Surrogate-model predictions

At the ML-estimated r²SCAN+rVV10 level, hexagonal TaSi2 (0001)/trigonal SrMg2Sb2 (0001) (remark: this method failed a lab check: work of separation) shows a work of interfacial separation of 1.77 J/m².